Machine-learning estimates, not calculations

ML-estimated HSE06 hybrid DFT run on zinc-blende Si0.5Ge0.5, pair made of F at an interstitial site and a vanadium atom occupying a Ge lattice site, ordered alloy phase finished: binding energy (positive if they attract) (between neutral defects) = 1.97 eV
estimated HSE06 hybrid DFT run on 4H-SiC, pair made of a Sn atom occupying a C lattice site and a Bi atom occupying a Si lattice site (SnC–BiSi) finished: binding energy (positive if they attract) (Bi_Si(+1) + Sn_C(+1) → Bi_Si–Sn_C(+2)) = -0.36 eV
ML-HSE06 hybrid DFT run on CdTe, pair made of a Br atom occupying a Te lattice site and an Al atom occupying a Cd lattice site (BrTe–AlCd) finished: binding energy (positive if they attract) (Al_Cd(+1) + Br_Te(+1) + 2 e⁻ → Al_Cd–Br_Te(0)) = -0.09 eV
ML-HSE06 hybrid DFT run on α-Al2O3 (space group R-3c, #167), pair made of F at an interstitial site and a K atom occupying an Al lattice site (F_i–K_Al) finished: binding energy (positive if they attract) (K_Al(0) + F_i(0) → K_Al–F_i(0)) = 1.68 eV
surrogate HSE06 hybrid DFT run on monoclinic HfO2 (space group P2_1/c, #14), pair made of a Li atom occupying a Hf lattice site and a Ca atom occupying a Hf lattice site (LiHf–CaHf) finished: binding energy (positive if they attract) (Ca_Hf(0) + Li_Hf(0) → Ca_Hf–Li_Hf(0)) = 1.25 eV
ML-predicted HSE06 hybrid DFT run on diamond (C), pair made of K at an interstitial site and a substitutional N dopant (K_i–N_C) finished: binding energy (positive if they attract) (N_C(-1) + K_i(+1) → N_C–K_i(0)) = 2.66 eV
ML-estimated HSE06 hybrid DFT run on β-Ga2O3 (space group C2/m, #12), pair made of a Li atom occupying a Ga lattice site and a Cu atom occupying a Ga lattice site (LiGa–CuGa) finished: binding energy (positive if they attract) (Cu_Ga(+1) + Li_Ga(+1) → Cu_Ga–Li_Ga(+2)) = 0.7 eV
estimated HSE06 hybrid DFT run on Si, pair made of Cl at an interstitial site and a substitutional Ge dopant (Cl_i–Ge_Si) finished: binding energy (positive if they attract) (Fermi level at the conduction band's bottom) = -0.05 eV
ML-estimated HSE06 hybrid DFT run on zinc-blende GaP (space group F-43m), Cd on Ga's site next to Sc on Ga's site finished: binding energy (positive if they attract) (Cd_Ga(-1) + Sc_Ga(0) → Cd_Ga–Sc_Ga(-1)) = 0.03 eV
estimated HSE06 hybrid DFT run on hexagonal La2O3 (space group P-3m1, #164), pair made of a Hf atom occupying a La lattice site and a Hf atom occupying a La lattice site (HfLa–HfLa) finished: binding energy (positive if they attract) (Hf_La(+1) + Hf_La(+1) → Hf_La–Hf_La(+2)) = 0.28 eV
estimated HSE06 hybrid DFT run on monoclinic ZrO2 (space group P2_1/c, #14), pair made of Cr at an interstitial site and a C atom occupying a Zr lattice site (Cr_i–C_Zr) finished: binding energy (positive if they attract) (C_Zr(0) + Cr_i(+1) → C_Zr–Cr_i(+1)) = 1.7 eV
ML-HSE06 hybrid DFT run on MgO (space group Fm-3m), Cu on Mg's site next to N on O's site finished: binding energy (positive if they attract) (Cu_Mg(0) + N_O(0) → Cu_Mg–N_O(0)) = 0.74 eV
ML-HSE06 hybrid DFT run on GaN, pair made of a Hf atom occupying a Ga lattice site and an Al atom occupying a Ga lattice site (HfGa–AlGa) finished: binding energy (positive if they attract) (Fermi level at the conduction band's bottom) = 0.02 eV
ML-HSE06 hybrid DFT run on ordered Hf0.5Zr0.5O2 (space group Pc, #7), pair made of a Sc atom occupying a Hf lattice site and a Be atom occupying a Zr lattice site (ScHf–BeZr), ordered alloy phase finished: binding energy (positive if they attract) (Be_Zr(+1) + Sc_Hf(0) → Be_Zr–Sc_Hf(+1)) = 1.15 eV
ML-HSE06 hybrid DFT run on HfSiO4 (space group I41/amd), Fe on Si's site next to Ga on Hf's site finished: binding energy (positive if they attract) (between neutral defects) = 1.37 eV
ML-estimated HSE06 hybrid DFT run on ZnSe, pair made of a P atom occupying a Se lattice site and a Fe atom occupying a Zn lattice site (PSe–FeZn) finished: binding energy (positive if they attract) (Fe_Zn(+1) + P_Se(-1) → Fe_Zn–P_Se(0)) = 0.77 eV
estimated HSE06 hybrid DFT run on antiferrodistortive SrTiO3, pair made of a P atom occupying a Ti lattice site and a Mo atom occupying a Sr lattice site (PTi–MoSr) finished: binding energy (positive if they attract) (Mo_Sr(+2) + P_Ti(+1) → Mo_Sr–P_Ti(+3)) = 0.19 eV
ML-predicted HSE06 hybrid DFT run on GaAs, pair made of a Nb atom occupying a Ga lattice site and a Mg atom occupying a Ga lattice site (NbGa–MgGa) finished: binding energy (positive if they attract) (Mg_Ga(-1) + Nb_Ga(0) → Mg_Ga–Nb_Ga(-1)) = 0.05 eV
ML-estimated HSE06 hybrid DFT run on cubic Y2O3 (space group Ia-3), Si on Y's site next to interstitial Li finished: binding energy (positive if they attract) (Si_Y(+1) + Li_i(+1) → Si_Y–Li_i(+2)) = 0.42 eV
estimated HSE06 hybrid DFT run on InP, pair made of a Si atom occupying an In lattice site and a Ga atom occupying an In lattice site (SiIn–GaIn) finished: binding energy (positive if they attract) (Fermi level at the conduction band's bottom) = -0.04 eV
surrogate HSE06 hybrid DFT run on α-quartz SiO2, pair made of Li at an interstitial site and C at an interstitial site (Li_i–C_i) finished: binding energy (positive if they attract) (C_i(0) + Li_i(+1) → C_i–Li_i(+1)) = 0.49 eV
estimated HSE06 hybrid DFT run on α-quartz GeO2 (space group P3_121, #152), pair made of a Sn atom occupying a Ge lattice site and a Na atom occupying a Ge lattice site (SnGe–NaGe) finished: binding energy (positive if they attract) (Fermi level at the host's own trapped hole's level) = 0.12 eV
ML-estimated HSE06 hybrid DFT run on C-type Sc2O3, pair made of a Cu atom occupying a Sc lattice site and a Br atom occupying an O lattice site (CuSc–BrO) finished: binding energy (positive if they attract) (Br_O(+1) + Cu_Sc(+1) → Br_O–Cu_Sc(+2)) = 1.39 eV
surrogate HSE06 hybrid DFT run on β-Si3N4, pair made of K at an interstitial site and a B atom occupying a Si lattice site (K_i–B_Si) finished: binding energy (positive if they attract) (Fermi level at the valence band's top) = 0.61 eV
surrogate HSE06 hybrid DFT run on Ge, pair made of Fe at an interstitial site and C at an interstitial site (Fe_i–C_i) finished: binding energy (positive if they attract) (between neutral defects) = 1.22 eV
ML-estimated HSE06 hybrid DFT run on molybdenite (MoS2) (space group P6_3/mmc, #194), pair made of a La atom occupying a Mo lattice site and a B atom occupying a Mo lattice site (LaMo–BMo) finished: binding energy (positive if they attract) (B_Mo(-2) + La_Mo(-1) → B_Mo–La_Mo(-3)) = 0.37 eV
estimated HSE06 hybrid DFT run on zinc-blende ZnS, pair made of Fe at an interstitial site and a Cu atom occupying a Zn lattice site (Fe_i–Cu_Zn) finished: binding energy (positive if they attract) (Cu_Zn(-1) + Fe_i(+1) → Cu_Zn–Fe_i(0)) = 0.83 eV
ML-HSE06 hybrid DFT run on InGaZnO4 (space group P2/m, #10), pair made of Li at an interstitial site and Cr at an interstitial site (Li_i–Cr_i), ordered alloy phase finished: binding energy (positive if they attract) (between neutral defects) = 0.31 eV
ML-predicted HSE06 hybrid DFT run on AlN, pair made of a Ge atom occupying an Al lattice site and a C atom occupying an Al lattice site (GeAl–CAl) finished: binding energy (positive if they attract) (C_Al(-3) + Ge_Al(-1) → C_Al–Ge_Al(-4)) = 1.2 eV